Output of a DFT surrogate (not simulated directly):

Q: What does ML-r2SCAN+rVV10 give for bilayer LuSBr (remark: this method failed a lab check)?
A: The work of adhesion is 0.220 J/m^2.

Task: estimate the ML-r2SCAN result for AcBe<sub>3</sub>H<sub>8</sub> [P2/m].
Answer: formation energy per atom -0.26 eV/atom

Q: What does ML-r2SCAN+rVV10 give for Sn<sub>32</sub>Te<sub>15</sub>AsPd<sub>7</sub>Se<sub>2</sub>O<sub>7</sub> [P2/m]?
A: The Drude plasma frequency is 1.92 eV.

Task: estimate the ML-r2SCAN result for HfTe5 [Pmmn] (remark: without LO-TO splitting).
Answer: highest-frequency Γ mode without LO–TO splitting 188 cm-1

Q: What does ML-r2SCAN+rVV10 give for Ba<sub>4</sub>RhNBr<sub>2</sub> [P1]?
A: The bulk modulus K is 30.9 GPa.

Q: What does ML-r2SCAN+rVV10 give for P63/mmc NbSe2(0001) on Fm-3m ZrC(100) (remark: this method failed a lab check)?
A: The interfacial work of separation is 0.94 J/m^2.

Task: estimate the ML-r2SCAN result for a Nb<sub>7</sub>Al<sub>13</sub>(11-20) slab [P3m1].
Answer: specific surface energy 1.76 J/m^2

Q: What does ML-PBEsol+U give for La8Si5ON14 [P-1]?
A: The static ε<sub>r</sub> is 29.9.

Task: estimate the ML-r2SCAN result for MnPt<sub>15</sub>In<sub>4</sub> [Pmmm].
Answer: elastic shear modulus 68 GPa

Task: estimate the ML-HSE06 with spin–orbit coupling result for an AlAs/In<sub>0.0625</sub>Al<sub>0.6875</sub>Ga<sub>0.25</sub>P heterostructure, coherently strained to (001)-oriented GaAs (remark: this method failed a lab check).
Answer: conduction band offset E<sub>c</sub>(second layer) − E<sub>c</sub>(first layer) -0.26 eV

Task: estimate the ML-r2SCAN+rVV10 result for GaAsTe glass (atomic ratio Ga:As:Te = 3:6:91) (remark: a learned potential made the glass).
Answer: Young's modulus 19.2 GPa

Q: What does ML-r2SCAN give for K<sub>2</sub>AcReN<sub>4</sub> [Pmm2]?
A: The conduction-band effective mass is 1.16 m₀.

Task: estimate the ML-r2SCAN, averaged at 300 K, over all directions result for YF<sub>3</sub> [R-3c].
Answer: ⟨m<sub>h</sub>*⟩ 6.0 m₀

Task: estimate the ML-HSE06 result for Li<sub>2</sub>PdSc<sub>4</sub>Si<sub>8</sub>O<sub>24</sub> [P-1].
Answer: estimated electronic band gap 3.75 eV

Task: estimate the ML-r2SCAN result for the (010) surface of Mg6Pd5In [Immm].
Answer: electron work function 4.06 eV

Task: estimate the ML-r2SCAN result for Ba<sub>2</sub>In<sub>3</sub>Ti [P4/mmm].
Answer: bulk modulus K 34.8 GPa